compound	symmetry	system	theory	remark	result
WMo2S6	P3m1	-	ML-r2SCAN and r2SCAN+rVV10	-	ε(0) 10.9
Ra2La2O5	Cmce	(100) surface	ML-r²SCAN	-	ionization energy 2.97 eV
Hf4Tl3PbN2	P-3m1	(0001) facet	ML-r²SCAN	-	work function 4.25 eV
Ca2(BO3)(PO3)	P1	-	ML-r²SCAN	-	bulk elastic modulus 88 GPa
Ir(111) on TaC(110) (rock salt structure)	-	-	ML-r2SCAN+rVV10	this method failed a lab check	work of separation 5.12 J/m^2
ScMg3Pd4	P4/mmm	-	ML-r²SCAN	-	bulk elastic modulus 106 GPa
Cs2RbK6P3	Pmmn	point defect O_P	ML-HSE06	further charges may be stable	(0/-) acceptor level above the valence band 1.39 eV
PtGe on c-BN(110)	-	-	ML-r2SCAN with HSE06 band edges	this method failed a lab check	n-type SBH 2.67 eV
Mg2SnVO6	P1	-	ML-r2SCAN, quasi-harmonic to first order	-	average linear CTE at 300 K (r2SCAN) 7.7 ppm/°C
Sr3Li3HPtF24	C2/m	-	ML-r2SCAN+rVV10	-	ΔEf -2.36 eV/atom
GeZnO2	Pbca	temperature: 300	ML-r²SCAN	-	mean κ_lat at 300 K with no phonon–isotope scattering (r2SCAN phonon BTE) 2.23 W/m-K
Zr5P6	C2/m	(131) facet	ML-r²SCAN	-	work function 4.04 eV
K2S3	Cmc21	-	ML-r2SCAN and r2SCAN+rVV10	-	ε(0) 6.45
TlMg5Cd2AlSe8	P2_1/m	vacancy-mediated Tl self-diffusion, ion charge: 1, path: the easiest	ML-r2SCAN on a learned potential's paths	-	Em 0.95 eV
As4O4	P2_1/c	point defect Ge_As	an ML model of the study of a defect (r2SCAN+rVV10, against HSE06's band edges)	further charges may be stable	defect formation energy at mid-gap under the most favorable growth conditions 1.27 eV
KNiIrCl6	P312	-	ML-r2SCAN+U+rVV10	-	ΔEf -1.15 eV/atom